These calculated values have been blurred a little, so none is exact.

Based on approximate HSE06, the metastable (+4/+3) CTL above the VBM for the N_O-La_Zr associate in HfZrO4 (Pc, modeled as an ordered alloy) (remark: La_Zr–N_O(+4) has rearranged away from the named sites; La_Zr–N_O(+4) may not be converged) is estimated at about 1.38 eV.
The table lists the approximate HSE06 metastable (+3/+2) CTL below the CBM for the V_Se-V_Se associate in zinc-blende ZnSe (F-43m) as 2.1 eV.
The approximate r²SCAN+rVV10 functional places the work of interfacial separation for HfN(100) on ScVO4(110) (remark: this method failed a lab check: work of separation) at 2.4 J m⁻².
Result for Zn in place of Ge or Si at the interface of Si on Si0.75Ge0.25(001) (1.66×10¹⁴ per cm²) (remark: the alloy is an ordered stand-in), approximate r2SCAN level, energy to transfer the dopant from the Si0.75Ge0.25 interior to the interface: about -0.04 eV.
Result for the InAs/GaSb(001) heterojunction with an interfacial C_Sb defect (sheet concentration of 1.33×10¹⁴ atoms/cm²), approximate HSE06 level, energy to transfer the dopant from the GaSb interior to the interface: about -0.08 eV.
For a system consisting of Ga on Al's site next to Li on Al's site in wurtzite AlN (P63mc), the approximate HSE06 pairing energy (isolated defects minus complex) for neutral pair from neutral constituents is 0.22 eV.
Entry for Ge on (001)-oriented Si0.25Ge0.75 with In occupying Ge or Si lattice sites at the interface (sheet concentration of 1.59×10¹⁴ atoms/cm²) (remark: the alloy is an ordered stand-in): approximate HSE06 E(solute in Ge) − E(solute in Si0.25Ge0.75) = -0.1 eV.
For the energy barrier for three-dimensional migration of interstitial Sn (Sn_i) diffusion in Al2O3 (R-3c, corundum, q = +4) (remark: 1 of the search's elastic bands or relaxations gave no result, which could hide a lower path; In r2SCAN a form with the displaced host atom further from the guest, or the host further rearranged, lies up to 0.4 eV below the lowest compact form), approximate r2SCAN yields about 4.05 eV.
If approximate r2SCAN is used for the N_Si-Al_Si associate in diamond cubic Si, the resulting E_rel (lowest found at r = 3.85 Å, q = 0, zero at the nearest pair) is about 1.23 eV.
With approximate r2SCAN, the metastable (+3/+2) CTL above the VBM for the Ga_i-P_N associate in α-GaN is 1.23 eV.
Note on the W_Mo-N_S associate in 2H-MoS2 (P6_3/mmc): pairing energy (isolated defects minus complex) for neutral pair from neutral constituents with approximate HSE06 is about 0.04 eV.
We report the approximate HSE06 valence-band offset (Si0.75Ge0.25 minus Si) for the Si0.75Ge0.25/Si(001) interface (remark: the alloy is an ordered stand-in) as 0.33 eV.
Question: For the WSTe/Mo0.5W0.5S2 vdW heterojunction (remark: this method failed a lab check: barrier for holes), what is the valence-band offset (Mo0.5W0.5S2 minus WSTe) in approximate r²SCAN+rVV10 with HSE06 band edges? Answer: -1.3 eV.
Applied to the As_Ge-As_Ge associate in diamond-cubic Ge (Fd-3m), approximate HSE06 gives the pairing energy (isolated defects minus complex) for neutral pair from neutral constituents as 0.49 eV.
For reference, the approximate r²SCAN+rVV10 with HSE06 band edges valence-band offset (Cu3NbSe4 minus LaSF) for P-43m Cu3NbSe4(100) on P4/nmm LaSF(001) is about 0.81 eV.
Approximate HSE06 | V_La-mediated Sc_La diffusion in La2O3 (P-3m1, hexagonal, q = -3) | migration barrier within the (0 0 1) plane | about 1.42 eV
Turning to the Si/amorphous Ti0.50Si0.50 interface (sample 23) with Sb in place of Si at site 4 of layer 2 (neighboring atoms: 2 Ti and 3 Si), the approximate r²SCAN (Ansatz, unrelaxed) E_seg relative to the bulk amounts to -1.86 eV.
